Estimates for ideal, clean interfaces

* tetragonal TaAs(103) on top of orthorhombic SrCaGe(001): ML-estimated r2SCAN+rVV10 (remark: this method failed a lab check: work of separation) ideal work of separation (W_sep) 1.52 J m-2
* orthorhombic ScSi(111) on top of TiO2(110) [P42/mnm]: ML-estimated r2SCAN+rVV10 (remark: this method failed a lab check: work of separation) ideal work of separation (W_sep) 1.73 J m-2
* orthorhombic Cu3Al(021) on top of cubic LaMg2(111): ML-estimated r2SCAN+rVV10 ideal work of separation (W_sep) 2.34 J m-2
* cubic ZnTe(111)A on top of cubic BaF2(111): ML-estimated r2SCAN+rVV10 ideal work of separation (W_sep) 0.56 J m-2
* orthorhombic CsCuO(110) on top of tetragonal AgAlTe2(101): ML-estimated r2SCAN+rVV10 ideal work of separation (W_sep) 0.38 J m-2
* Im-3m Fe(110) on R-3m Sb2Te3(0001): ML-estimated r2SCAN+rVV10 (remark: this method failed a lab check: work of separation) ideal work of separation (W_sep) 1.45 J m-2
* cubic LaSe(100) on top of hexagonal Hf(10-10): ML-estimated r2SCAN+rVV10 ideal work of separation (W_sep) 1.8 J m-2
* cubic BaNbO3(100) on top of cubic SrMg(100): ML-estimated r2SCAN+rVV10 ideal work of separation (W_sep) 2.34 J m-2
* P63/mmc Ta2AlC(0001) on P41212 TeO2(100): ML-estimated r2SCAN+rVV10 (remark: this method failed a lab check: work of separation) ideal work of separation (W_sep) 4.85 J m-2
* hexagonal Ti2GaC(0001) on top of orthorhombic K2Se3(010): ML-estimated r2SCAN+rVV10 (remark: this method failed a lab check: work of separation) ideal work of separation (W_sep) 3.55 J m-2
* hexagonal Lu(10-11) on top of cubic InAs(110): ML-estimated r2SCAN+rVV10 (remark: this method failed a lab check: work of separation) ideal work of separation (W_sep) 2.32 J m-2
* cubic HfC(100) on top of hexagonal PtSb(10-10): ML-estimated r2SCAN+rVV10 ideal work of separation (W_sep) 1.04 J m-2